Rough figures, taken from calculations and perturbed at random

Calculations on the Hf_Al-V_Al complex in wurtzite AlN with approximate HSE06 (remark: v_Al can rearrange into a lower defect) yield an association energy for Hf_Al(+1) + v_Al(+1) → Hf_Al–v_Al(+2) of -0.7 eV.
Calculations on the 1NN complex of Li on the Ga sublattice with one Be atom in place of a host Ga atom in beta-Ga2O3 in C2/m with approximate HSE06 yield a binding energy (positive if they attract) (Be_Ga(0) + Li_Ga(0) → Be_Ga–Li_Ga(0)) of 0.68 eV.
With approximate HSE06, we obtain for the nearest-neighbour configuration of the Ta_Hf substitutional defect and Sc occupying one Hf site in polar orthorhombic HfO2 (remark: some electrons of Sc_Hf–Ta_Hf(-8) may be the host's own; Sc_Hf–Ta_Hf(-8) may not be converged; some electrons of Ta_Hf(-5) may be the host's own; Ta_Hf(-5) may not be converged) an equilibrium binding energy at the conduction band's bottom of -0.63 eV.
Calculations on Al on Si's site next to Se on Si's site in diamond cubic Si in Fd-3m with approximate HSE06 yield a pair binding energy for a Fermi level at the valence band's top of 1.58 eV.
With approximate HSE06, we obtain for Mg on Al's site next to Mg on Al's site in alpha-Al2O3 in R-3c a binding energy (positive if they attract) (Mg_Al(-1) + Mg_Al(-1) → Mg_Al–Mg_Al(-2)) of -0.41 eV.
With approximate HSE06, we obtain for substitutional Al on the Ga site in the first coordination shell of Zn at a site normally held by Ga in alpha-GaN a binding energy with pair and constituents neutral of -0.53 eV.
With approximate HSE06, we obtain for C on O's site next to Y on Hf's site in HfZrO4 in Pc (an ordered alloy) a binding energy for all-neutral constituents of 2.66 eV.